Surrogate-model predictions

- Fm-3m CsF(100) on I-42d MgSiAs2(110): estimated r2SCAN+rVV10 interface separation energy 0.53 J m⁻²
- hexagonal Ru(10$\bar{1}$0)/tetragonal Bi$_2$O$_2$Te(103) junction: estimated r2SCAN+rVV10 (remark: this method failed a lab check: work of separation) interface separation energy 2.21 J m⁻²
- cubic ScPtSb(110)/tetragonal Ba$_2$PbO$_4$(001) junction: estimated r2SCAN+rVV10 interface separation energy 1.98 J m⁻²
- Fm-3m YH2(110) on P63/mmc Ti2AlN(0001): estimated r2SCAN+rVV10 interface separation energy 1.98 J m⁻²
- Sc(0001) on CdF2(111) (fluorite structure): estimated r2SCAN+rVV10 (remark: this method failed a lab check: a work of adhesion's change between two substrates) work of interfacial separation per unit area 3.75 J m⁻²
- Fe(110) coating on ReB$_2$(10$\bar{1}$0) (rhenium diboride structure): estimated r2SCAN+rVV10 (remark: this method has passed no lab check, and failed one on pairs that react) work of interfacial separation per unit area 5.05 J m⁻²
- face-centered cubic Th(100)/cubic V$_3$Sb(111) junction: estimated r2SCAN+rVV10 interface separation energy 3.13 J m⁻²
- Pnma LaGaO3(001) on Cmcm Sr2Ta2O7(010): estimated r2SCAN+rVV10 interface separation energy 1.2 J m⁻²
- orthorhombic PtGe$_2$(110)/body-centered cubic Nb(100) junction: estimated r2SCAN+rVV10 interface separation energy 3.79 J m⁻²
- F-43m YPtSb(110) on P-4m2 AlInAs2(100) [zincblende (110)]: estimated r2SCAN+rVV10 interface separation energy 1.26 J m⁻²
- hexagonal Ru(0001)/orthorhombic Te$_2$SO$_7$(110) junction: estimated r2SCAN+rVV10 (remark: this method failed a lab check: work of separation) interface separation energy 1.35 J m⁻²
- orthorhombic CrB(010)/cubic SrTl(100) junction: estimated r2SCAN+rVV10 interface separation energy 2.91 J m⁻²
- tetragonal CuAu(110)/face-centered cubic Al(110) junction: estimated r2SCAN+rVV10 interface separation energy 2.65 J m⁻²
- L12 TmIn$_3$(100)/hexagonal WS$_2$(0001) junction: estimated r2SCAN+rVV10 (remark: this method failed a lab check: work of separation) interface separation energy 0.84 J m⁻²
- Zr(0001) on LaGaO3(100) (orthorhombic perovskite structure): estimated r2SCAN+rVV10 (remark: this method failed a lab check: a work of adhesion's change between two substrates) work of interfacial separation per unit area 3.22 J m⁻²
- L12 ScRh$_3$(100)/B2 PrHg(110) junction: estimated r2SCAN+rVV10 interface separation energy 3.69 J m⁻²
- cubic CoGa(110)/cubic antiperovskite Na$_3$OCl(100) junction: estimated r2SCAN+rVV10 (remark: this method failed a lab check: work of separation) interface separation energy 0.96 J m⁻²
- tetragonal Mo$_3$B$_2$(201)/cubic V$_3$Sn(110) junction: estimated r2SCAN+rVV10 interface separation energy 5.45 J m⁻²
- cubic ZrRu(100)/ε-Cu$_{15}$Si$_4$(110) junction: estimated r2SCAN+rVV10 interface separation energy 3.94 J m⁻²
- tetragonal NbPd$_3$(001)/tetragonal AgAuF$_4$(100) junction: estimated r2SCAN+rVV10 (remark: this method failed a lab check: work of separation) interface separation energy 4.04 J m⁻²
- tetragonal Pd$_4$S(100)/orthorhombic Rh$_2$O$_3$(010) junction: estimated r2SCAN+rVV10 (remark: this method failed a lab check: work of separation) interface separation energy 2.38 J m⁻²
- orthorhombic V$_2$B$_3$(010)/α-V$_3$S(100) junction: estimated r2SCAN+rVV10 interface separation energy 4.48 J m⁻²
- P63/mmc Mg(10-10) on P63/mmc PtSn(10-10): estimated r2SCAN+rVV10 interface separation energy 1.99 J m⁻²
- Fm-3m Rh(111) on I4/mcm V5Si3(100): estimated r2SCAN+rVV10 interface separation energy 5.58 J m⁻²
- hexagonal ZnO(0001)B/trigonal Pr$_2$O$_3$(0001) junction: estimated r2SCAN+rVV10 interface separation energy 1.87 J m⁻²
- cubic CdSe(110)/tetragonal Na$_3$PaF$_8$(110) junction: estimated r2SCAN+rVV10 interface separation energy 0.3 J m⁻²
- Im-3m Mo(110) on P3221 CaIr2P2(0001): estimated r2SCAN+rVV10 (remark: this method failed a lab check: work of separation) interface separation energy 3.58 J m⁻²
- rhombohedral Bi$_2$Se$_3$(0001)/cubic AgBr(111) junction: estimated r2SCAN+rVV10 interface separation energy 0.44 J m⁻²
- scheelite-type CaZnF$_4$(001)/polar orthorhombic ZrO$_2$(100) junction: estimated r2SCAN+rVV10 interface separation energy 2.15 J m⁻²
- tetragonal TiAl(001)/cubic Laves phase YRh$_2$(111) junction: estimated r2SCAN+rVV10 interface separation energy 3.63 J m⁻²
- orthorhombic Pd$_2$B(010)/cubic Ta$_3$Al$_2$C(100) junction: estimated r2SCAN+rVV10 interface separation energy 3.82 J m⁻²
- hexagonal NiSb(10$\bar{1}$0)/rhombohedral RbErO$_2$(10$\bar{1}$4) junction: estimated r2SCAN+rVV10 (remark: this method failed a lab check: work of separation) interface separation energy 0.55 J m⁻²